Estimated by a model fitted to DFT

Within ML-HSE, Lu on Hf's site next to interstitial N in monoclinic HfO2 (P21/c) (remark: shallow levels aren't counted) is found to have a transition level above valence band (-2/-4) of 3.92 eV.